# ML estimates for materials that may not exist (not calculations)

Crystal; Space group; System; Theory; Remark; Result
orthorhombic Be5 Ge2 N6; P2₁2₁2, #18; -; ML-HSE06; -; energy of formation -0.8 eV per atom
orthorhombic Ca1 Hf4 N6; Cmcm, #63; -; ML-r2SCAN; -; mean electron mass 0.7 electron masses
amorphous Sb24Ge29Si28S19; -; -; ML-r2SCAN; a learned potential made the glass; static dielectric constant 21
orthorhombic Ca1 Mg1 S2; Pmmn, #59; -; ML-r2SCAN and r2SCAN+rVV10; -; static permittivity 15
rhombohedral Ni7 S16; R3̄, #148; one nickel and one sulfur atom with their lattice sites swapped, charge: 0; ML-r2SCAN+rVV10; -; energy to exchange two nearby atoms 2.8 eV
rhombohedral Hf1 Mg1 N2; R3̄m, #166; -; ML-r2SCAN; -; hole mass 0.7 m_e
trigonal lanthanum hafnium oxide; P3₁21, #152; (011̄2) face; an ML model of the study of adsorption in HSE06+D4 (starting from r2SCAN's structures); -; adsorption energy of Cl by HSE06+D4 -0.7 eV
C2/c Nb₂O₅ (001) with a P4̄m2 Si₃Ge (210) [diamond structure (310)] overlayer, fit 2; -; -; ML-r2SCAN+rVV10 with HSE06 band edges; -; valence offset (film less substrate) 3.5 eV
TiN(001) on MoO3(100) (molybdite structure); -; -; ML-r2SCAN+rVV10; this method failed a lab check; work of separation 1.5 J/m²
monoclinic Ge1 K2 Te4 U1; P2/m, #10; -; ML-r2SCAN+rVV10; -; mean electron mass 6 electron masses
hexagonal rhenium; P6₃/mmc, #194; (101̄0) face; ML-r2SCAN; -; work function 4.8 eV
SnZnSe2; I-42d; Se vacancy, in the growth that favours it most; ML-r2SCAN with HSE06 band edges; further charges may be stable; formation energy with Fermi level in mid gap 1.8 eV